These calculated values have been blurred a little, so none is exact.

Property: ΔEm for migration in the (1 0 0) plane; system: diffusion of interstitial N in monoclinic ZrO2 (#14, monoclinic, charge state +3); approximate HSE06 value: 1.48 eV.
The ΔEm for migration in the (0 0 1) plane that approximate HSE06 assigns to Mo migration by the interstitial mechanism in WSe2 (P63/mmc, bulk 2H, charge +1, unpaired electrons: 5) is 0.5 eV.
In the case of diffusion of interstitial Au in monoclinic InGaZnO4 (#10, ordered crystalline, charge state +1) (remark: r2SCAN's barrier changed by +0.31 eV from the smaller supercell to the larger, so it may not be converged in the cell's size), the migration energy along [0 1 0] from approximate r2SCAN is 1.34 eV.
Method: approximate r2SCAN; property: barrier to long-range migration in three dimensions; structure: vacancy-mediated In diffusion on the Ga sublattice in cubic GaSb (#216, zinc-blende, charge state -3); value: about 2.10 eV.
This section concerns diffusion of interstitial Cl in cubic ZnTe (#216, zinc-blende, charge state -1), whose barrier to long-range migration in three dimensions in approximate HSE06 is about 1.2 eV.
The approximate r2SCAN functional places the barrier to long-range migration in three dimensions for vacancy-mediated F diffusion on the O sublattice in tetragonal TiO2 (#141, anatase, charge state +3) (remark: The guest and the vacancy have formal charges of one sign, so they may repel, and be kept together only by the definition; The lowest form's or the saddle's largest moves, in the smaller cell and then in HSE06, add up to over 0.8 Å, so HSE06's value is less sure) at about 1.64 eV.
